Estimates from a network trained on simulations (not first-principles results)

crystal, symmetry, theory, optical absorption edge at 10 μm⁻¹ (direct transitions only) [eV]
triclinic C8H20Cl4N2Pb, #2, ML-r²SCAN+rVV10 shifted to the HSE06 gap, 4.81
monoclinic CdHK2Sb, #11, ML-r²SCAN+rVV10 shifted to the HSE06 gap, 2.38
IrPTe, P213, ML-r²SCAN shifted to the HSE06 gap, 2.44
orthorhombic Ba2Cu2GaLaO7, #38, ML-r²SCAN shifted to the HSE06 gap, 3.24
rhombohedral S8TeZr3, #166, ML-r²SCAN+rVV10 shifted to the HSE06 gap, 2.08
monoclinic Cs3Ge3HgSe13Sm3, #9, ML-r²SCAN+rVV10 shifted to the HSE06 gap, 3.06
C10H16MgO9Te, P21, ML-r²SCAN+rVV10 shifted to the HSE06 gap, 4.47
Cs4FeCuCl8, Pna21, ML-r²SCAN+U+rVV10 shifted to the HSE06 gap, 2.84
NaSbN2, I-42d, ML-r²SCAN+rVV10 shifted to the HSE06 gap, 3.39
K10Li14La7Bi15, P-3m1, ML-r²SCAN shifted to the HSE06 gap + SOC, 1.41
orthorhombic BaGeN4Y2, #63, ML-r²SCAN shifted to the HSE06 gap, 3.33
hexagonal AgNa5Sb2, #194, ML-r²SCAN shifted to the HSE06 gap, 2.00
monoclinic In2K3S6Y, #12, ML-r²SCAN shifted to the HSE06 gap, 3.74
tetragonal CuInLiMo2O8, #102, ML-r²SCAN+U shifted to the HSE06 gap, 2.49
triclinic H2NaO8TlV2, #2, ML-r²SCAN shifted to the HSE06 gap, 4.33
orthorhombic B2PbS4, #66, ML-r²SCAN shifted to the HSE06 gap + SOC, 3.09